Estimated by a model fitted to DFT

monoclinic HfO2, single Si atom replacing O and the Br_O substitutional defect on neighbouring sites by ML-predicted HSE06 -> binding energy, neutral complex from neutral partners 2.9 eV